Machine-learning estimates for possibly hypothetical materials (not calculations)

With ML-r2SCAN+rVV10 with HSE06 band edges, we obtain for a Pd (100)/Li2AgSb (110) Schottky contact (remark: this method failed a lab check) an n-type SBH of 0.87 eV.

With ML-r2SCAN meta-GGA, we obtain for Li2MgHfS4 [P2/m] a formation energy from the elements of -1.70 eV per atom.

Calculations on Al–Si–B–O–N glass (26.4 at.% Al, 10 at.% Si, 5.4 at.% B, 39 at.% O and 19.2 at.% N) with ML-r2SCAN+rVV10 (remark: a learned potential made the glass) yield an elastic modulus (E) of 158 GPa.

With ML-r2SCAN with HSE06 band edges, we obtain for a MoSi2 contact to H-terminated diamond (110) (remark: this method failed a lab check) an n-type SBH of 4.91 eV.